A fitted model's guesses for real and hypothetical materials (not simulated directly)

| Formula | Symmetry | Case | Method | Result |
|---|---|---|---|---|
| Ag2ZnInTe4(001) surface | No. 121 | - | ML-r2SCAN+rVV10 | electron work function 5.52 eV |
| Zr4SiPd3 | No. 8 | - | ML-DFT-r2SCAN | ρ(300 K) 112 μΩ·cm |
| La3Zr5Fe2Os6Pd12 | Pnma | (101) surface | ML-DFT-r2SCAN | γ_surf 1.73 J m-2 |
| Li3H2(0001) surface | No. 166 | - | ML-DFT-r2SCAN | electron work function 3.03 eV |